Estimates for ideal, clean interfaces

crystal & method & remark & work of separation [J/m^2] \\
\hline
Im-3m tantalum(100)/I4/mmm La2BiO2(103) interface & estimated r2SCAN+rVV10 & - & 2.25 \\
Fm-3m nickel(100)/R-3 zinc metatitanate (0001) interface & estimated r2SCAN+rVV10 & this method failed a lab check: work of separation & 1.23 \\
Pnma hafnium monosilicide (110)/P6422 tantalum disilicide (10-10) interface & estimated r2SCAN+rVV10 & - & 3.52 \\
P-3m1 zirconium ditelluride (0001)/Cmc21 Ge2ON2(010) interface & estimated r2SCAN+rVV10 & this method failed a lab check: work of separation & 0.31 \\
Pbcn ditungsten carbide (101)/Fm-3m silver(100) interface & estimated r2SCAN+rVV10 & - & 2.71 \\
Pca21 zirconia(100)/Cmcm CsCuO(100) interface & estimated r2SCAN+rVV10 & - & 1.13 \\
Pm-3m Cu3Au(100)/Fm-3m lutetium monosulfide (100) interface & estimated r2SCAN+rVV10 & - & 2.16 \\
P42/mnm tantalum dioxide (110)/I222 Ag2BaSnSe4(010) interface & estimated r2SCAN+rVV10 & this method failed a lab check: work of separation & 1.31 \\
Pm-3m VRh3(110)/F-43m cadmium sulfide (110) interface & estimated r2SCAN+rVV10 & this method failed a lab check: work of separation & 2.04 \\
Fm-3m platinum(111)/Pm-3m TiRu(100) interface & estimated r2SCAN+rVV10 & - & 5.89 \\
Fd-3m MgCu2(111) on P-31c Ti3O(0001) & estimated r2SCAN+rVV10 & - & 4.08 \\
Fddd silver sulfate (011)/Pnma barium hydride (100) interface & estimated r2SCAN+rVV10 & - & 1.56 \\
P6/mmm yttrium disilicide (10-11)/P4/mmm titanium aluminide (110) interface & estimated r2SCAN+rVV10 & - & 2.48 \\
cadmium(0001) bonded to MnP-type palladium monosilicide (011) & estimated r2SCAN+rVV10 & this method has passed no lab check, and failed one on pairs that react & 1.58 \\
Fd-3m silicon(111)/Cmcm BaCu4S3(010) interface & estimated r2SCAN+rVV10 & - & 0.68 \\
P-3m1 BaMg2P2(0001)/R-3m KPrO2(0001) interface & estimated r2SCAN+rVV10 & - & 0.33 \\
Fm-3m BaF2(111) on P63mc ZnS(10-10) [4H polytype] & estimated r2SCAN+rVV10 & - & 0.44 \\
Pnnm iron diarsenide (101)/F-43m gallium antimonide (100) interface & estimated r2SCAN+rVV10 & - & 1.55 \\
P63/mmc molybdenum ditelluride (0001)/R-3 ZnPdF6(0001) interface & estimated r2SCAN+rVV10 & - & 0.53 \\
Fm-3m barium selenide (100)/I4/mmm Ca4P2O(001) interface & estimated r2SCAN+rVV10 & - & 1.13 \\
P63/mmc zinc(0001)/P63/mcm Zr5Si3(0001) interface & estimated r2SCAN+rVV10 & - & 2.77 \\
P213 CoSi(100) on Fm-3m MgSe(100) & estimated r2SCAN+rVV10 & this method failed a lab check: work of separation & 0.88 \\
P-3m1 silicon ditelluride (0001)/I4/mcm ditantalum boride (101) interface & estimated r2SCAN+rVV10 & - & 2.88 \\
Im-3m molybdenum(110)/Fm-3m hafnium nitride (100) interface & estimated r2SCAN+rVV10 & - & 3.62 \\
Fm-3m niobium nitride (100)/P63/mmc manganese bismuth (10-10) interface & estimated r2SCAN+rVV10 & - & 0.83 \\
P42/mnm TaO2(100) on P6222 NbGe2(0001) & estimated r2SCAN+rVV10 & - & 1.56 \\
I-4 Zr3Te(110) on Im-3m Fe(110) & estimated r2SCAN+rVV10 & - & 3.98 \\
Fm-3m aluminum(111)/Imma BaAg2(011) interface & estimated r2SCAN+rVV10 & - & 1.33 \\
Pm-3n Nb3Pt(100) on P63mc AlN(10-10) & estimated r2SCAN+rVV10 & this method failed a lab check: work of separation & 3.62 \\
P63/mmc Ti(0001) on P-31c Ti6O(0001) & estimated r2SCAN+rVV10 & - & 4.71 \\
I4/mmm Y2BiO2(001)/Pbam Ru5Si3(100) interface & estimated r2SCAN+rVV10 & - & 2.79 \\
Pm-3m cesium chloride (110)/R-3m RbHoS2(10-14) interface & estimated r2SCAN+rVV10 & - & 0.4 \\